Crystal  Space group  Functional  Cohesive energy [eV/atom]
Si1 W31  Fm-3m, No. 225  ML-r2SCAN  7.88